Machine-learning estimates, not calculations

surrogate r²SCAN+rVV10 predicts that RbDyO₂(10-14) deposited on MgAl₂Se₄(0001) has an interface separation energy of 0.3 J m⁻².

surrogate r²SCAN+rVV10 gives HfIr₃(100) deposited on NbRu(110) an interface separation energy of 6.7 J m⁻².

surrogate r²SCAN+rVV10 predicts that Pt(111) on WSi2(110) (molybdenum disilicide structure) (remark: this method has passed no lab check, and failed one on pairs that react) has a work of interfacial separation per unit area of 4.3 J m⁻².

surrogate r²SCAN+rVV10 predicts that TiGe₂(010) deposited on VH₂(111) has an interface separation energy of 2.3 J m⁻².

surrogate r²SCAN+rVV10 predicts that Pt(111) in contact with Al-terminated AlB₂(0001) (remark: this method has passed no lab check, and failed one on pairs that react) has a work of interfacial separation per unit area of 4.8 J m⁻².

surrogate r²SCAN+rVV10 predicts that V₃B₄(001) deposited on Ni₃P(110) has an interface separation energy of 5 J m⁻².

surrogate r²SCAN+rVV10 predicts that CaBr₂(110) deposited on KErTe₂(10-14) has an interface separation energy of 0.5 J m⁻².

surrogate r²SCAN+rVV10 gives Fm-3m Co2FeSi(111) on P42/nmc Nb4O5(201) an interface separation energy of 2.7 J m⁻².

surrogate r²SCAN+rVV10 predicts that Ag₃PS₄(100) deposited on Ag₂O(100) has an interface separation energy of 1.2 J m⁻².

surrogate r²SCAN+rVV10 gives Sn(100) in contact with Ta₂Si(101) (remark: this method has passed no lab check, and failed one on pairs that react) a work of interfacial separation per unit area of 2.3 J m⁻².

surrogate r²SCAN+rVV10 predicts that PrCd(110) deposited on KLaO₂(10-14) (remark: this method failed a lab check: work of separation) has an interface separation energy of 0.8 J m⁻².

surrogate r²SCAN+rVV10 gives Pm-3m MgPd(110) on R-3m NaRhO2(10-14) (remark: this method failed a lab check: work of separation) an interface separation energy of 1.8 J m⁻².

surrogate r²SCAN+rVV10 predicts that AuSn(0001) deposited on hexagonal CdSe(0001)A (remark: this method failed a lab check: work of separation) has an interface separation energy of 1.1 J m⁻².

surrogate r²SCAN+rVV10 predicts that Ti₄O₅(001) deposited on monoclinic HfO₂(11-1) (remark: this method failed a lab check: work of separation) has an interface separation energy of 1.9 J m⁻².

surrogate r²SCAN+rVV10 predicts that YCo₅(11-21) deposited on LuRh₂(111) has an interface separation energy of 3.8 J m⁻².

surrogate r²SCAN+rVV10 gives Ta₂Si(101) deposited on Ba₂HfS₄(001) (remark: this method failed a lab check: work of separation) an interface separation energy of 1.4 J m⁻².

surrogate r²SCAN+rVV10 predicts that Nb₃Pt(100) deposited on tetragonal HfO₂(100) (remark: this method failed a lab check: work of separation) has an interface separation energy of 2.7 J m⁻².

surrogate r²SCAN+rVV10 gives RbH(100) deposited on CaTiO₃(010) an interface separation energy of 0.7 J m⁻².

surrogate r²SCAN+rVV10 gives NbRh₃(110) deposited on AuSn(0001) an interface separation energy of 3.4 J m⁻².

surrogate r²SCAN+rVV10 gives Ti₂AlC(0001) deposited on Th₃Sb₄(110) (remark: this method failed a lab check: work of separation) an interface separation energy of 2.6 J m⁻².

surrogate r²SCAN+rVV10 gives ZrGe₂(021) deposited on CoSn₂(101) an interface separation energy of 1.4 J m⁻².

surrogate r²SCAN+rVV10 predicts that Ag(100) deposited on TaGe₂(10-10) has an interface separation energy of 2 J m⁻².

surrogate r²SCAN+rVV10 predicts that P6/mmm La10Si8O3(10-10) on P63/mmc Nb4AlC3(0001) has an interface separation energy of 2.8 J m⁻².

surrogate r²SCAN+rVV10 gives Pt(111) deposited on ZrW₂(111) an interface separation energy of 6.1 J m⁻².